Compound & Space group & Functional & Electron-phonon resistivity at 300 K [μΩ cm] \\
\hline
ordered Al0.75Ga0.25 & #221 & ML-DFT (r2SCAN) & 4.62 \\
MnFe2Co & #216 & ML-DFT (r2SCAN) & 11.1 \\